Approximate values: calculated results with some random noise added.

Using approximate DFT (r2SCAN), we find that the ideal work of separation with unrelaxed surfaces for crystalline V3ZrN4/HfO2, with 7 interfacial O atoms per nm² (remark: a learned potential made the glass) is about 3.71 J m⁻².
Checked the approximate r2SCAN+rVV10 work of separation without relaxation for the Re(10-10)/GeS monolayer junction (remark: the sheet didn't stay whole) and got about 2.92 J m⁻².
In the approximate DFT (r2SCAN) description of crystalline Ta3Lu/HfO2, with 4.5 interfacial O atoms per nm² (remark: a learned potential made the glass), the ideal work of separation with unrelaxed surfaces is about 3.74 J m⁻².
Note that the approximate DFT (r2SCAN) ideal work of separation with unrelaxed surfaces for crystalline MoTaC2 on amorphous Al2O3 with 2 O/nm² between them (remark: a learned potential made the glass) is about 2.34 J m⁻².
For a system consisting of Ru3Mo on amorphous HfO2 (remark: a learned potential made the glass), the approximate DFT (r2SCAN) ideal work of separation with unrelaxed surfaces is about 2.31 J m⁻².
At the approximate DFT (r2SCAN) level, the ideal work of separation with unrelaxed surfaces for crystalline VWN2 on amorphous Al2O3 with 2 O/nm² between them (remark: a learned potential made the glass) is about 2.70 J m⁻².
Approximate r2SCAN+rVV10 puts the work of separation without relaxation for the VN(100)/HfSe2 monolayer junction at about 0.5 J m⁻².
Using approximate r2SCAN+rVV10, we find that the work of separation without relaxation for the Fe(100)/WSi2N4 monolayer junction is about 0.4 J m⁻².
Note on crystalline Ir3Ni on amorphous Al2O3 with 4.5 O/nm² between them (remark: a learned potential made the glass): ideal work of separation with unrelaxed surfaces with approximate DFT (r2SCAN) is 1.51 J m⁻².
For the Ir(100)/MoS2 monolayer junction, approximate r2SCAN+rVV10 gives the work of separation without relaxation as about 2.11 J m⁻².
The short answer is that the approximate r2SCAN+rVV10 work of separation without relaxation for the Pd(110)/SnS2 monolayer junction is about 1.5 J m⁻².
In this work, the work of separation without relaxation for the Ag(111)/Sb2Te3 monolayer junction at the approximate r2SCAN+rVV10 level is about 0.24 J m⁻².
Entry for the Ru(0001)/Bi2Te3 monolayer junction (remark: the sheet didn't stay whole): approximate r2SCAN+rVV10 work of separation without relaxation = 2.8 J m⁻².
